(102)-oriented Ag1 Ru3 Th4 surface (P4/mmm)
functional: an ML model of the study of adsorption in HSE06 (starting from r²SCAN's structures)
CH3 adsorption energy (HSE06): 0.2 eV

a-Ca76Zr12Zn12 (at.%)
functional: ML-DFT-r2SCAN
remark: a learned potential made the glass
density: 2.2 g/cm3

vanadium dichloride (VCl2) (P-3m1)
functional: ML-DFT-HSE06
optical dielectric constant: 3.3

melt-quenched amorphous Hf0.77Al0.23O1.084N0.534
functional: ML-r²SCAN+rVV10
remark: a learned potential made the glass
formation energy per atom: -2.9 eV/atom

(110)-oriented B2 DyZn surface
functional: ML-DFT-r2SCAN
E_vac − EF: 3.6 eV

copper cadmium germanium sulfide (Cu2CdGeS4) (C2/c)
functional: ML-DFT-r2SCAN
formation energy per atom: -0.5 eV/atom

(001)-oriented ordered Mg0.5Zn0.5 surface (Cmcm)
functional: ML-DFT-r2SCAN
surface energy: 0.9 J/m^2

β-AlGa0.75In0.25O3/β-Ga2O3 heterostructure, (−201) orientation, at the in-plane lattice constant of β-Al0.75In0.5Ga0.75O3
functional: an ML model of a dielectric-dependent hybrid + SOC
remark: this method failed a lab check
CBO (β-Ga2O3 relative to β-AlIn0.25Ga0.75O3): -0.7 eV

(10-2)-oriented Hf24 In1 Mo4 N28 Ni1 surface (P2/m)
functional: ML-RPBE
DFT-RPBE adsorption energy E_ads of Cl: -1.8 eV

Au2 Mg2 N4 Sr1 (Cm), at 300 K
functional: ML-DFT-r2SCAN
phonon thermal conductivity of the isotopically pure crystal: 6 W/m-K

SrSnO3/Y0.5Bi0.5ScO3 on Ba0.5Pb0.5Zr0.5Sn0.5O3(001)
functional: an ML model of a dielectric-dependent hybrid + SOC
remark: this method failed a lab check
CBO (Y0.5Bi0.5ScO3 relative to SrSnO3): 1.4 eV

(11-3)-oriented In1 K1 Np1 S3 surface (C2/m), from the bulk band edges
functional: ML-DFT-HSE06
ionisation energy: 4.5 eV

(001)-oriented Cu2 Sm1 Sn2 surface (P4/nmm)
functional: ML-r²SCAN+rVV10
surface energy: 1.3 J/m^2

B4 Rh6 Sc2 Sr1 Zr7 (P4/mmm)
functional: ML-DFT-HSE06
predicted electronic band gap: 0.0 eV

Pd(111)/Sc-ended ScB2(0001) interface
functional: ML-r²SCAN+rVV10
remark: this method failed a lab check
work of separation: 5.0 J/m^2

GeSb2O7 (P21/c)
functional: ML-r²SCAN+rVV10
predicted electronic band gap: 1.6 eV

melt-quenched amorphous Ge34Sb10Te15Se41 (at.%)
functional: ML-r²SCAN+rVV10
remark: a learned potential made the glass
formation energy per atom: -0.1 eV/atom

P63/mmc Ti3Al(0001) on I41/amd GdVO4(110)
functional: ML-r²SCAN+rVV10
remark: this method failed a lab check
work of separation: 2.6 J/m^2

Ba1 Cu3 Te2 Ti1 (P4/nmm)
functional: ML-DFT-PBEsol
predicted electronic band gap: 0.0 eV

(100)-oriented Al1 La2 Rh2 surface (Immm)
functional: ML-DFT-r2SCAN
surface energy: 1.0 J/m^2

(10-1)-oriented Mg7 N12 Sr1 V4 surface (P1), from the bulk band edges
functional: ML-DFT-HSE06
ionisation energy: 4.6 eV

amorphous As63Al26Ta11 oxynitride with 30% N
functional: an ML model of a learned potential
density: 4.4 g/cm3

Na3NpO4(OH)2·2H2O (P21/c)
functional: ML-DFT-PBEsol
bulk modulus B: 35 GPa

(201)-oriented Au1 Pt2 Th2 surface (P4/mbm)
functional: ML-DFT-r2SCAN
energy of hydrogen adsorption with the regularized-restored SCAN (r²SCAN) functional: -0.5 eV

Ni(111)/MgWO4(−111) interface
functional: ML-r²SCAN+rVV10 with HSE06 band edges
Ec − EF at the interface: 1.0 eV

Pt2SbAs3 (P21), neutral Pt vacancy, Pt-rich
functional: ML-DFT-r2SCAN
defect formation enthalpy ΔHf: 3.5 eV

Co2P/GaSb(110)
functional: ML-DFT-r2SCAN
specific interface energy γi: 1.1 J/m^2

GaAs0.1875P0.25Sb0.5625/GaP0.6875As0.3125 heterostructure, (001) orientation, at the in-plane lattice constant of In0.0625Al0.9375P
functional: ML-HSE06 + SOC
remark: this method failed a lab check
VBO (GaAs0.1875P0.25Sb0.5625 relative to GaAs0.3125P0.6875): 1.1 eV

Mg(10-10)/ZrS3 monolayer junction
functional: ML-r²SCAN+rVV10
unrelaxed W_sep: 2.5 J/m^2

ZrCu5/6H-SiC(000-1)
functional: ML-r²SCAN with HSE06 band edges
remark: this method failed a lab check
Ec − EF at the interface: 1.5 eV

Zn3ZrS5 (C2/m), interstitial Zr, in the growth that favours it most
functional: ML-r²SCAN+rVV10 with HSE06 band edges
remark: further charges may be stable
E_form (EF at midgap): -0.4 eV

As1 Bi3 Fe2 O10 (P21)
functional: ML-r²SCAN+U+rVV10
formation energy per atom: -1.5 eV/atom